Q: What does ML-RPBE give for a (100)-oriented Sr2RhCd surface (P21/m)?
A: The ΔE_ads(COOH) at the RPBE level is -1.59 eV.

Task: estimate the ML-HSE06 result for a (22-1)-oriented AgInSeS surface (Cc) (from the bulk band edges).
Answer: IP 6.16 eV

Task: estimate the ML-r2SCAN with HSE06 band edges result for P on S's site in Mg2SeS (P3m1) (remark: further charges may be stable).
Answer: (-1/0) level relative to the valence band maximum 1.59 eV

Q: What does ML-r2SCAN with HSE06 band edges give for F_O in gadolinium disilicate (C2/m) (optimal growth conditions for forming the defect) (remark: further charges may be stable)?
A: The defect formation energy E^f for a mid-gap Fermi level is 0.09 eV.

Q: What does ML-r2SCAN+U give for SrSnTeO6 (P-31c)?
A: The hole effective mass m_p* is 7.0 m₀.

Q: What does ML-r2SCAN give for TiMnFe2Cu2S6 (C2/c)?
A: The m_e* is 2.36 m₀.

Task: estimate the ML-r2SCAN result for Zr21Si6C6Bi22 (P-1).
Answer: incompressibility 43.2 GPa

Task: estimate the ML-PBE0 result for Fe_Al in aluminum(III) oxide (R-3c) (remark: further charges may be stable).
Answer: (0/+1) level relative to the valence band maximum 1.34 eV

Q: What does an ML model of the study of adsorption in HSE06+D4 (starting from r2SCAN's structures) give for a (100)-oriented Sr2MnSi surface (Pnma)?
A: The CO adsorption energy (HSE06+D4) is -1.77 eV.

Q: What does ML-r2SCAN give for Sr and Sn on each other's sites in SrSn2P2 (P42mc) (charge: 0)?
A: The energy cost of swapping two nearby atoms is 1.95 eV.

Task: estimate the ML-r2SCAN result for Zr2Sc4Zn3N3 (R3m).
Answer: ΔE_f -1.18 eV/atom

Q: What does ML-r2SCAN give for Ag2Hg2Se3O12 (Pmna)?
A: The m_e* is 0.41 m₀.